About these data: all values are estimated by a machine-learned model of the named method and are neither calculated nor measured. Some random noise has been added.

Result for a single Te atom replacing Si sitting between the Ti3Au film and the Si(001) surface (remark: an idealized interface), ML-estimated r2SCAN level, interface segregation energy: -1.77 eV.
The predicted pair stabilization energy (energy saved by combining two neutral defects into a neutral complex) for a monovacancy and Co substituting for Si on neighbouring sites in silicon, using ML-estimated HSE06, is about 2.0 eV.
For the O_N substitutional defect as a nearest neighbour of an interstitial Ni atom in BN (F-43m) (remark: all defects neutral), ML-estimated HSE06 gives the binding energy as 2.5 eV.
For the C-on-Si substitution at the boundary between SiGe(001) and a film of ZrGe2 (remark: an idealized interface), the ML-estimated r2SCAN interfacial segregation energy is 0.67 eV.
The vacancy-dopant cluster binding energy (amount by which the neutral cluster lies below all its isolated neutral parts) that ML-estimated HSE06 assigns to a vacancy whose nearest neighbours include two S and two C in Ge is 5.0 eV.
The predicted defect-pair binding energy (all species neutral, positive for attraction) for Ti at a site normally held by Ge with interstitial S as its nearest neighbour in germanium, using ML-estimated HSE06, is about 1.5 eV.
With the ML-estimated r2SCAN+rVV10 functional, the work of separation after relaxation for the La(111)/rock salt-type TiN(001) stack with B at 9.0 atoms per nm² between the layers (remark: this method has passed no lab check, and failed one on pairs that react) works out to 2.1 J/m2.
Modelling one Ni atom in place of a host Si atom with Li on the Si sublattice as its nearest neighbour in SiGe with ML-estimated HSE06, one finds that the defect-pair binding energy (all species neutral, positive for attraction) is 0.77 eV.
At the ML-estimated HSE06 level, the binding energy for an interstitial Fe atom next to one Ti atom in an interstitial position in InGaZnO4 (P2/m) (remark: all defects neutral) is 0.9 eV.
Using ML-estimated HSE06, we find that the binding energy (energy released when two neutral defects form a neutral pair) for Sr on the Ge sublattice as a nearest neighbour of F at an interstitial site in SiGe is 2.0 eV.
As for one Fe atom in an interstitial position placed at the PdGe (MnP type)-on-Si(001) interface (remark: an idealized interface), the energy of segregation (dopant at the optimal interface site minus dopant in the semiconductor) with ML-estimated r2SCAN comes out at -1.7 eV.
With exchange and correlation described by ML-estimated HSE06, the binding energy (cost of moving the two defects far apart, all species neutral) for Bi occupying one O site and Be occupying one Si site side by side in SiO2 is 5.7 eV.
The ML-estimated r2SCAN data give the work of separation after relaxation for the Pb(111)-on-Ta-ended Ta2AlC(0001) (211 MAX structure) interface carrying 6.8e14 H atoms per square centimetre (remark: not checked against measurements) as 1.2 J/m².
As for an extra Nb atom between lattice sites held at the PV cluster in germanium, the interstitial trapping energy (energy before capture minus energy after, neutral charge states throughout) with ML-estimated HSE06 comes out at 3.48 eV.
System: the 1NN complex of the Ga monovacancy with the As_O substitutional defect in β-Ga2O3 (remark: all defects neutral); functional: ML-estimated HSE06; pairwise binding energy: 6.6 eV.
